Calculated results with some random noise added

Crystal, Space group, System, Theory, Remark, Result
garnet Y3Al5O12, -, "bromine diffusing interstitially, 1- charge state", approximate r²SCAN, "In r2SCAN a form with the displaced host atom further from the guest, or the host further rearranged, lies up to 0.9 eV below the lowest compact form", 3D migration barrier 0.98 eV
zinc-blende BAs, -, "iron diffusing interstitially, neutral charge state, unpaired electrons: 2", approximate r²SCAN, -, 3D migration barrier 2.15 eV
rhombohedral YOF, -, "silicon diffusing interstitially, 4+ charge state", approximate HSE06, "In r2SCAN a form with the displaced host atom further from the guest, or the host further rearranged, lies up to 0.3 eV below the lowest compact form; In r2SCAN the search met a form with two or more host atoms on other elements' sites, 2.6 eV under the path's top; The r2SCAN search in 96 sites also met a path whose top is at only about 1.6 eV; The lowest form's or the saddle's largest moves, in the smaller cell and then in HSE06, add up to over 0.8 Å, so HSE06's value is less sure", Em in the (0 0 1) plane 2.32 eV
Ga2O3, C2/m, "Sn migration by the interstitial mechanism, β-phase, charge +2", approximate r²SCAN, -, migration barrier height along [0 1 0] 0.45 eV
bixbyite Sc2O3, -, "manganese diffusing interstitially, 2+ charge state, unpaired electrons: 5", approximate r²SCAN, -, 3D migration barrier 0.58 eV
β-Si3N4, -, "beryllium diffusing interstitially, 2+ charge state", approximate r²SCAN, -, migration barrier height along [0 0 1] 0.01 eV
rhombohedral LiTaO3, -, "ruthenium diffusing interstitially, 2+ charge state", approximate r²SCAN, -, 3D migration barrier 3.07 eV
zinc-blende ZnS, -, "germanium diffusing interstitially, neutral charge state", approximate r²SCAN, -, 3D migration barrier 0.25 eV